ML-r²SCAN predicts that a (20-21)-oriented ErAgSn surface in P-62m has a surface energy of 1.16 J/m2.

ML-r²SCAN predicts that a (111)-oriented BaReO<sub>3</sub> surface in Pm-3m has a surface energy of 1.55 J/m2.